Estimates for ideal, clean interfaces

monoclinic Sr2Ru3O10(100) with a cubic Cu(110) overlayer by ML-estimated r2SCAN+rVV10 → W_sep 1.78 J m-2
cubic HoAuSn(110) with a rhombohedral Ni3C(01-12) overlayer by ML-estimated r2SCAN+rVV10 (remark: this method failed a lab check: work of separation) → W_sep 3.2 J m-2
orthorhombic Sr2Sn(001) with a rhombohedral Ni3C(01-12) overlayer by ML-estimated r2SCAN+rVV10 (remark: this method failed a lab check: work of separation) → W_sep 2.34 J m-2
C2/m Ni3Sn4(100) on Fd-3m Ge(100) by ML-estimated r2SCAN+rVV10 (remark: this method failed a lab check: work of separation) → W_sep 2.45 J m-2
tetragonal ZnGa2Se4(100) with a cubic TiIr3(110) overlayer by ML-estimated r2SCAN+rVV10 (remark: this method failed a lab check: work of separation) → W_sep 1.93 J m-2
Fm-3m VH2(111) on Fm-3m MgO(100) by ML-estimated r2SCAN+rVV10 (remark: this method failed a lab check: work of separation) → W_sep 0.52 J m-2
Im-3 IrP3(100) on I4/m Ba2CaWO6(110) by ML-estimated r2SCAN+rVV10 → W_sep 1.3 J m-2
R-3m PdCoO2(0001) on Fm-3m Na2Te(110) by ML-estimated r2SCAN+rVV10 (remark: this method failed a lab check: work of separation) → W_sep 1.63 J m-2